{"compound": "LaYCo2C2", "space_group": "Cm", "method": "ML-r²SCAN", "bulk modulus K [GPa]": 111}
{"compound": "ScPt(111) (Pm3̄m)/Sn₂S₃(001) (Pnma) stack", "method": "ML-r2SCAN+rVV10 with HSE06 band edges", "remark": "this method failed a lab check", "electron barrier height [eV]": 0.47}
{"compound": "Sr₂HgP₂", "space_group": "I4/mmm, tetragonal", "method": "ML-HSE06+D3", "enthalpy of formation [eV atom⁻¹]": -0.91}
{"compound": "Na₂PbUBr₈", "space_group": "P2₁2₁2₁, orthorhombic", "method": "ML-r2SCAN+U", "electron effective mass [m_0]": 27.4}
{"compound": "Ga₁₂Bi₄S₃O₂₁", "space_group": "Pbcm, orthorhombic", "method": "ML-r²SCAN", "electron effective mass [m_0]": 0.55}
{"compound": "Sc₆AlGaC₄", "space_group": "P6₃/mmc, hexagonal", "method": "ML-r²SCAN", "enthalpy of formation [eV atom⁻¹]": -0.62}
{"compound": "KTa₀.₅Nb₀.₅O₃/Ba₀.₅Sr₀.₅ZrO₃ heterojunction grown on SrHf₀.₇₅Ti₀.₂₅O₃(001)", "method": "an ML model of a dielectric-dependent hybrid + SOC", "remark": "this method failed a lab check", "band offset CBM(second layer) − CBM(first layer) [eV]": 1.94}
{"compound": "amorphous Al53As42Y5 oxynitride with 27% N", "method": "ML-r²SCAN", "remark": "a learned potential made the glass", "predicted E_gap (incl. tail states) [eV]": 2.90}
{"compound": "Pnna BiTaO4(100) on P63mc InN(11-20)", "method": "ML-r2SCAN+rVV10", "remark": "this method failed a lab check", "W_sep [J/m^2]": 1.58}
{"compound": "ordered GeTe₀.₅Se₀.₅", "space_group": "R3m, rhombohedral", "system": "Ge vacancy (V(Ge))", "method": "ML-HSE", "remark": "further charges may be stable", "(0/1-) defect level above the top of the valence band [eV]": 0.00}
{"compound": "Pr₂(HPO₃)₃·H₂O", "space_group": "P2₁/c, monoclinic", "system": "Hf atom occupying a Pr lattice site (Hf(Pr))", "method": "ML-DD-RSH-CAM", "remark": "further charges may be stable; 4f levels left out", "(0/1-) defect level above the top of the valence band [eV]": 8.16}
{"compound": "amorphous B67Al18Si9Mg6 oxide", "method": "ML-r2SCAN+rVV10", "remark": "a learned potential made the glass", "formation energy per atom (E_form) [eV atom⁻¹]": -2.70}
{"compound": "GdMoO₄", "space_group": "P1̄, triclinic", "system": "temperature: 300 K", "method": "ML-r²SCAN", "isotopically pure lattice thermal conductivity [W/(m K)]": 4.4}
{"compound": "Bi2S3", "space_group": "Pnma", "system": "interstitial H", "method": "ML-HSE", "remark": "further charges may be stable", "(1+/0) defect level above the top of the valence band [eV]": 1.92}
{"compound": "Sr3Y2O6", "space_group": "P-1", "method": "ML-r²SCAN", "electron effective mass [m_0]": 0.63}
{"compound": "Ta₃CSb", "space_group": "Cmcm, orthorhombic", "system": "(1 3 0) surface", "method": "an ML model of the study of adsorption in HSE06+D4 (starting from r2SCAN+rVV10's structures)", "ΔE_ads of O (HSE06-D4) [eV]": -1.85}
{"compound": "BaCa₁₁As₉Pt₆", "space_group": "P4/mmm, tetragonal", "method": "ML-r²SCAN", "bulk modulus K [GPa]": 67}
{"compound": "CaY₂Au₄Al", "space_group": "R3̄m, rhombohedral", "method": "ML-r²SCAN", "G [GPa]": 20.8}
{"compound": "Li₃NbO₄ (lithium orthoniobate)", "space_group": "P2/c, monoclinic", "system": "neutral O vacancy (V(O)), O-rich", "method": "ML-r²SCAN", "ΔEf [eV]": 6.31}
{"compound": "Tl₂Cu₂Zr₃S₈", "space_group": "C2/m, monoclinic", "method": "ML-r2SCAN+rVV10", "G [GPa]": 24.8}
{"compound": "Eu3SnO", "space_group": "P3", "system": "(12-30) surface", "method": "ML-r2SCAN+rVV10", "vacuum work function [eV]": 2.66}
{"compound": "La₃YbIn₅Ni₂₆Ru", "space_group": "P2₁/m, monoclinic", "method": "ML-GGA-PBEsol", "resistivity ρ at 300 K [μΩ cm]": 44.0}
{"compound": "FV₃O₈", "space_group": "P2₁/m, monoclinic", "method": "ML-r²SCAN", "predicted energy gap [eV]": 1.24}
{"compound": "LaSeF(0001) (P6₃/mmc) covered by LaRh(010) (Cmcm)", "method": "ML-r2SCAN+rVV10", "remark": "this method failed a lab check", "W_sep [J/m^2]": 1.24}